According to ML-r2SCAN, a WC contact to SiGe (110) has an areal energy density of the interface of 2.44 J/m2.
According to ML-r²SCAN+rVV10 with HSE06 band edges, HoRh (100) deposited on CuPN2 (110) (remark: this method failed a lab check; 4f levels left out) has an n-type Schottky barrier of 1.97 eV.